Estimates, from a fitted model

compound | ML-estimated Debye θ [K]
IrTmGe: 291
InAl: 199
Fe2V6Ta2MgO24: 419
Pt7Pr2P4: 235
Nb0.8Co0.96Fe0.04Sb: 361
DyFe4Ge12: 387
OsCr: 421
Mn5DySc2: 342